Approximate values: calculated results with some random noise added.

At the approximate DFT-r2SCAN level, the segregation energy at the deepest site for Ru alloyed with Mo (T = 900 K) is about -0.13 eV.
For vanadium migration by the interstitial mechanism in BAs (F-43m, zinc-blende, charge 0, unpaired electrons: 1) (remark: If the spin changes on the way, to 3 unpaired electrons, the barrier in r2SCAN could be as low as 2.75 eV; If the spin changes on the way, to 3 unpaired electrons, the barrier in HSE06 could be as low as 2.60 eV), the migration barrier (in all three dimensions) expected from approximate DFT-HSE06 is about 3.02 eV.
For the binding energy (positive if they attract) (C_Al(-3) + Si_Al(+1) → C_Al–Si_Al(-2)) for substitutional Si on the Al site neighboring substitutional C on the Al site (SiAl–CAl) in alpha-alumina (remark: C_Al–Si_Al(-2) has rearranged away from the named sites; the host may rearrange around C_Al–Si_Al(-2); the host may rearrange around C_Al(-3)), the approximate DFT-r2SCAN value is 2.03 eV.
System: He migration by the interstitial mechanism in SrTiO3 (I4/mcm, tetragonal, charge 0); functional: approximate DFT-HSE06; migration barrier (in all three dimensions): about 0.65 eV.
Entry for Ti alloyed with Ag (T = 750 K): approximate DFT-r2SCAN free energy of segregation to grain boundaries = -0.30 eV.
With approximate DFT-r2SCAN, the segregation energy (from the interior of GaAs) for Sn in place of Al or Ga at the interface of Al0.5Ga0.5As on GaAs(001) (0.78×10¹⁴ per cm²) is -0.06 eV.
Based on approximate PBE0, the transition level above valence band (+3/+2) for substitutional Mg on the Al site neighboring substitutional C on the Al site (MgAl–CAl) in alpha-alumina is estimated at 0.49 eV.
The entry for Na_i at the GaAs/Ge(110) heterointerface (incorporated dose: 1.46x10^14 at/cm2) records the approximate DFT-HSE06 segregation energy (from the interior of Ge) as -0.10 eV.
For a system consisting of Ge on (110) Si with Pb substitution for either Ge or Si at the interface (incorporated dose: 1.59x10^14 at/cm2), the approximate DFT-r2SCAN segregation energy (from the interior of Ge) is about 0.0 eV.
The approximate r²SCAN+rVV10 with HSE06 band edges functional places the hole barrier for hexagonal NbN(10-10) on top of orthorhombic MgTe2O5(010) (remark: this method failed a lab check: a barrier's change between two metals on one substrate) at 1.23 eV.
The shift of the electron barrier obtained with approximate HSE06 + SOC for As_Si on the film side of the a-Ti0.50(Si,Ge)0.50/Si0.5Ge0.5 contact (wide sample 3, site 7, neighbors: 7 Ti + 2 Ge + 1 Si) is about 0.0 eV.
Property: metastable transition level above valence band (+5/+4); system: substitutional Ge on the In site neighboring substitutional C on the O site (GeIn–CO) in bixbyite indium oxide (Ia-3, cubic) (remark: the host may rearrange around C_O–Ge_In(+5); C_O–Ge_In(+5) may not be converged); approximate DFT-r2SCAN value: 0.7 eV.
Within the approximate HSE06 + SOC approximation, the electron barrier from the first layer into the second for In0.0625Ga0.9375N/In0.25Ga0.75N, pseudomorphic on In0.0625Ga0.9375N(0001) takes the value about -0.3 eV.
